Output of a DFT surrogate for materials that may not exist:

Au8InAs2 [Immm]; ML-DFT-r2SCAN; imaginary part of the interband dielectric function at 3 eV: 10.9
Ti3Cu2Rh [P4/mmm]; ML-DFT-r2SCAN; imaginary part of the interband dielectric function at 3 eV: 13.1
MnCrP4 [P2/m]; ML-DFT-r2SCAN; imaginary part of the interband dielectric function at 3 eV: 19.7
Y2Ni [Cmcm]; ML-DFT-r2SCAN; imaginary part of the interband dielectric function at 3 eV: 10.9
Y2Mn3Ga4Ni9Sn3 [P-1]; ML-DFT-r2SCAN; imaginary part of the interband dielectric function at 3 eV: 12.0
Al2Hf3N5 [P3m1]; ML-DFT-r2SCAN; imaginary part of the interband dielectric function at 3 eV: 2.47
Ba3Ni7B2 [P6_3/mmc]; ML-DFT-r2SCAN; imaginary part of the interband dielectric function at 3 eV: 11.5
Pd5Cu2Nb4 [C2/m]; ML-DFT-r2SCAN; imaginary part of the interband dielectric function at 3 eV: 19.1
Ba2Rh2Mg [Cmmm]; ML-DFT-r2SCAN; imaginary part of the interband dielectric function at 3 eV: 11.8
La5PtZn4 [P4/mmm]; ML-DFT-r2SCAN; imaginary part of the interband dielectric function at 3 eV: 7.68
BaRhGa6 [P4/mmm]; ML-DFT-r2SCAN; imaginary part of the interband dielectric function at 3 eV: 13.3
Ir9Ga2Pt [P4/mmm]; ML-DFT-r2SCAN; imaginary part of the interband dielectric function at 3 eV: 17.5
ScMn2P2 [I4/mmm]; ML-DFT-r2SCAN; imaginary part of the interband dielectric function at 3 eV: 12.3
Hf3Si2 [P4/mbm]; ML-DFT-r2SCAN; imaginary part of the interband dielectric function at 3 eV: 13.4
TiCaIrIn [I-4m2]; ML-DFT-r2SCAN; imaginary part of the interband dielectric function at 3 eV: 15.8
ScTi3Sb2MoPd [P-4m2]; ML-DFT-r2SCAN; imaginary part of the interband dielectric function at 3 eV: 16.6